Formula, Space group, System, Theory, Remark, Result
Sr2Pt3C3P2, #62, -, ML-r²SCAN, -, shear modulus μ 53 GPa
"amorphous aluminum gallium germanium oxide (Ga/(Al+Ga+Ge) = 0.36, Ge/(Al+Ga+Ge) = 0.08)", -, -, ML-r²SCAN+rVV10, a learned potential made the glass, E_form -2.63 eV/atom
C2/c Pd5B2(100) on R-3m Bi2Se3(0001), -, -, ML-r²SCAN+rVV10 with HSE06 band edges, this method failed a lab check, φBn -0.73 eV
CuSn2FP4, I-42m, -, ML-HSE06+D3, -, electronic part of the relative permittivity (εel) 10.6
"amorphous Nb–Te–Se (10 at.% Nb, 74 at.% Te and 16 at.% Se)", -, -, ML-r²SCAN+rVV10, a learned potential made the glass, elastic modulus (E) 20.0 GPa
TlNbO3 (thallium metaniobate), #12, -, ML-vdW-DF-cx, -, heat of formation -2.20 eV/atom
Cs3Al2P3, #11, -, ML-r²SCAN+rVV10, -, conduction-band effective mass 0.68 m₀
CuSnO3 (copper metastannate), #63, -, ML-HSE06, -, electronic part of the relative permittivity (εel) 4.48
K8Sr4MgCd3Bi8 (120), #26, from the bulk band edges, ML-HSE06, -, ionization potential 3.04 eV
Y8Ir4In, C2/m, -, ML-r²SCAN, -, bare plasma frequency ωpl 2.12 eV
tetragonal FeGa3(001) on top of cubic BaO(100), -, -, ML-r²SCAN+rVV10 with HSE06 band edges, -, valence-band edge of the film above that of the substrate 2.05 eV
CsNiCrF6, Imma, -, ML-HSE06, -, electronic part of the relative permittivity (εel) 2.35
Pd3Se2 (10-14), #155, -, ML-r²SCAN, -, adsorption energy of OOH calculated with the r²SCAN functional 4.29 eV
HfNbS3N, #14, -, ML-HSE06, -, electronic part of the relative permittivity (εel) 9.1
amorphous As14Ge20Ga8S58, -, -, ML-r²SCAN+D3, a learned potential made the glass, predicted band gap Eg excluding band-tail states 2.03 eV
Ba15La10Te3S24 (010), #26, -, ML-r²SCAN+rVV10, -, surface energy σ 0.58 J/m^2
MgZn3S4, #121, -, ML-r²SCAN, -, static dielectric constant 8.0
Cd2SeS, #31, -, ML-r²SCAN, without LO-TO splitting, maximum zone-center phonon frequency (no LO-TO splitting) 275 1/cm
amorphous Al67C29Zr4 oxide, -, -, ML-r²SCAN, a learned potential made the glass, static k value 7.7
LiHg2InTe4, I-42m, "neutral In vacancy, In-rich", ML-r²SCAN, -, formation enthalpy 3.08 eV
Al0.75In0.25P/Ga0.375Al0.625As heterostructure (substrate: AlAs0.8125P0.1875(001)), -, -, ML-HSE06+SOC, this method failed a lab check, valence-band edge of the first layer above that of the second layer -0.54 eV
SrSc2S4, #162, -, ML-HSE06, -, electronic part of the relative permittivity (εel) 5.56
EuSi2 contact on InGaP2(110), -, -, ML-r²SCAN, -, interfacial energy -0.19 J/m^2
amorphous silicon lanthanum oxide (La/(Si+La) = 0.25), -, -, ML-HSE06, a learned potential made the glass, predicted Eg (with band tails) 5.82 eV
Mg5Ti4Al3Bi6O27, #139, -, ML-r²SCAN, -, predicted Eg 0.00 eV
"amorphous Ga–Ge–S (21 at.% Ga, 20 at.% Ge and 59 at.% S)", -, -, an ML model of a learned potential, -, ρ_mass 3.26 g/cm³
ScTiAg2 (0001), #166, -, ML-RPBE, -, DFT-RPBE adsorption energy E_ads of O -1.86 eV
Cs2PdPt2S4, #69, -, ML-r²SCAN+rVV10, -, heat of formation -0.86 eV/atom
In0.5625Ga0.4375As/In0.875Ga0.125As0.3125P0.6875 on GaSb(110), -, -, ML-HSE06+SOC, this method failed a lab check, conduction-band edge of the second layer above that of the first layer 0.23 eV
Ta3Bi4Te2Ir3S2, P1, -, ML-r²SCAN, -, shear modulus μ 35.5 GPa
ScSbS2, #166, -, ML-r²SCAN+rVV10, -, bulk modulus B0 66 GPa
ZrY2Te4 (001), #12, -, ML-RPBE, -, DFT-RPBE adsorption energy E_ads of O -1.19 eV